ML-r2SCAN with HSE06 band edges predicts that Hf$_2$Ni/InAlAs$_2$(001) (remark: this method failed a lab check) has an E$_c$ − E$_F$ at the interface of 0.5 eV. ML-r2SCAN meta-GGA predicts that the (001) facet of Ba$_2$GeN$_2$ in P4$_2$/mbc has a surface energy of 0.5 J m⁻². ML-HSE06 hybrid DFT gives N on O's site in SrBiO2Br in Cmcm (remark: further charges may be stable) a (1-/0) thermodynamic transition level above the valence band edge of 1.5 eV. ML-r2SCAN meta-GGA gives the (0001) facet of Sn$_5$Bi$_6$ in R-3m a WF of 4.2 eV. ML-r2SCAN meta-GGA gives ZnPt/amorphous ZrO$_2$ (remark: a learned potential made the glass; this method failed a lab check) an effective workfunction Φ$_{eff}$ of 4.3 eV. ML-r2SCAN meta-GGA gives Zr$_3$CoPt$_2$PdIn$_2$ in Amm2 a modulus of elasticity in shear of 56 GPa. ML-r2SCAN meta-GGA gives the (101) facet of LuNi$_5$Sn in Pnma a surface energy of 1.8 J m⁻². ML-r2SCAN meta-GGA gives Hf$_{0.57}$B$_{0.43}$O$_{0.472}$N$_{0.876}$ glass (remark: a learned potential made the glass) a total dielectric constant (electronic + ionic) of 18. ML-DFT (PBEsol) predicts that the (111) facet of ordered Mg$_{0.8}$Zn$_{0.2}$O in Cmmm has a valence band maximum below the vacuum level of 5.0 eV. an ML model of the study of a defect (r2SCAN, against HSE06's band edges) predicts that Fe$_{Ga}$ in Ga$_7$BN$_8$ in Cm (remark: further charges may be stable) has a defect formation enthalpy at mid-gap E$_F$ under the growth conditions most favourable to the defect of 1.1 eV. ML-r2SCAN meta-GGA predicts that Hf3Ba on amorphous HfSiO4 with 7 O/nm² between them (remark: a learned potential made the glass; this method failed a lab check) has an effective workfunction Φ$_{eff}$ of 3.5 eV. ML-r2SCAN, quasi-harmonic to first order gives In$_3$Lu$_5$O$_{12}$ in P312 a direction-averaged linear expansion coefficient α$_L$(300 K) computed with the r2SCAN functional of 6 ×10⁻⁶ K⁻¹. ML-r2SCAN+rVV10 predicts that the (010) facet of CrSi$_3$B$_3$As$_3$O$_{21}$ in P2$_1$ (from the bulk band edges) has a valence band maximum below the vacuum level of 9.1 eV. ML-r2SCAN+rVV10 predicts that Ni(111) on Ca-ended CaTiO3(010) (orthorhombic perovskite structure) (remark: this method failed a lab check) has an ideal work of separation of 1.2 J m⁻². ML-r2SCAN meta-GGA predicts that the (112) facet of TaRh$_4$Al$_5$ in P4/mmm has a surface energy of 2.2 J m⁻². ML-r2SCAN meta-GGA predicts that Cs$_8$C$_3$OPb$_4$ in R-3m has a modulus of elasticity in shear of 6 GPa. ML-r2SCAN meta-GGA gives Ca3Cu4Pt2 in P-62m a ρ(300 K) of 11 μΩ cm. ML-r2SCAN meta-GGA gives Co$_{42}$Fe$_{31}$Ta$_{21}$Ga$_6$ glass (remark: a learned potential made the glass; the modulus is about 15% above a fully relaxed glass's) a Young's modulus (Y) of 158 GPa. ML-r2SCAN+U gives K2CoRh2O6 in C2/m an electron effective mass of 10 m_e. ML-HSE06 hybrid DFT gives Cs2HfCl6 in Fm-3m an electronic contribution to the dielectric constant of 2.8. ML-r2SCAN+rVV10 gives TbAl3Cl12 in P3112 an effective mass of a hole (m*$_h$) of 23 m_e. ML-HSE06 + SOC predicts that the junction between Al$_{0.5}$In$_{0.5}$As and Ga$_{0.1875}$In$_{0.8125}$As, (001) orientation, at the in-plane lattice constant of In$_{0.625}$Al$_{0.375}$As (remark: this method failed a lab check) has a CBM of In$_{0.8125}$Ga$_{0.1875}$As relative to In$_{0.5}$Al$_{0.5}$As of -0.7 eV. ML-r2SCAN meta-GGA predicts that LiAg$_2$Sb$_4$O$_{10}$ in Fd-3m has a modulus of elasticity in shear of 52 GPa. ML-r2SCAN+rVV10 with HSE06 band edges gives P$_{Se}$ in Sc$_2$TeSe$_2$ in Immm (under the most favorable growth conditions for the defect) (remark: further charges may be stable) a formation energy with the Fermi level at midgap of 0.8 eV. ML-HSE06 hybrid DFT gives ordered Hg$_{0.2}$Zn$_{0.4}$Cd$_{0.4}$Se in I-4m2 an estimated band gap E$_g$ of 1.3 eV. ML-r2SCAN meta-GGA predicts that Sc5GeTe4 in I4/m has a Drude plasma energy ħΩ_p of 3.5 eV. ML-r2SCAN meta-GGA predicts that Zn$_2$CdSe$_6$ in Pnn2 (temperature: 300) has a Tr(κ$_L$)/3 of the isotopically pure material at 300 K (BTE, r2SCAN functional) of 1.3 W m-1 K-1. ML-r2SCAN+rVV10 gives the Rh(111)/single-layer WS$_2$ junction an unrelaxed interfacial cleavage energy of 1.4 J m⁻². ML-r2SCAN meta-GGA predicts that the Co–Pt exchange defect in Co$_2$PtSe$_4$ in Fd-3m (charge: 0) has a defect formation energy E$_{form}$ of a closely spaced antisite pair of 0.1 eV. ML-r2SCAN meta-GGA gives the (023) facet of CePdIn$_4$ in Cmcm a WF of 3.9 eV. ML-r2SCAN meta-GGA predicts that OsO$_2$/ZnSe(110) has a γ$_{int}$ of -0.2 J m⁻². ML-r2SCAN+rVV10 predicts that LiGaO$_2$(010) with an Os(0001) overlayer (remark: this method failed a lab check) has an ideal work of separation of 1.7 J m⁻².